These calculated values have been blurred a little, so none is exact

approximate HSE06 gives one Sn atom in place of a host Hf atom and the Al-on-Hf substitution on neighbouring sites in monoclinic HfO2 a pair binding energy for a Fermi level at mid-gap of -0.1 eV.
approximate HSE06 gives P on the Si site next to vanadium on the Si site in 4H-carborundum an E_b (energy released on pairing) for neutral defects of 1.25 eV.